Machine-learning estimates.

BaNi2P4 in Cccm was studied in ML-r2SCAN, where its Drude plasma energy ħΩ_p equals 3.24 eV.
Pt$_{5}$Al$_{3}$Zr$_{3}$Mg$_{3}$Hf in #160 was studied in ML-r2SCAN, where its Drude plasma energy ħΩ_p equals 2.18 eV.
Within ML-r2SCAN, SnRu$_{8}$As$_{2}$ in #2 is found to have a Drude plasma energy ħΩ_p of 2.66 eV.
Within ML-r2SCAN, PdCaSr$_{3}$ in #12 is found to have a Drude plasma energy ħΩ_p of 2.28 eV.